Learned estimates of DFT results for known or invented materials (not simulated directly):

1. VSn2 on AlN(10-10): ML-r²SCAN with HSE06 band edges (remark: this method failed a lab check) electron Schottky barrier 2.37 eV
2. Ni2Cu8Au (C2/m), (001) surface: ML-r²SCAN surface energy 1.58 J m⁻²
3. Ge7Si9 (Pm), Sb on Ge's site: ML-r²SCAN with HSE06 band edges (remark: further charges may be stable) (+/0) defect level above the top of the valence band 0.95 eV
4. TaSbP2O10 (P1): ML-r²SCAN effective mass of electrons 1.10 m0
5. bilayer Ta2AgS4: ML-r²SCAN+rVV10 (remark: this method failed a lab check) energy per unit area required to separate the layers 0.404 J m⁻²
6. K4Mg2OsTaO6F6(0001) slab (P3m1), from the bulk band edges: ML-r²SCAN+rVV10 E_vac − E_VBM 4.34 eV
7. AcHgAu (P63mc): ML-GGA-PBEsol rigidity modulus 21.5 GPa
8. Ga2SiSe (I-42d), Se_Ga center: ML-HSE (remark: further charges may be stable) (0/−) defect level above the top of the valence band 0.58 eV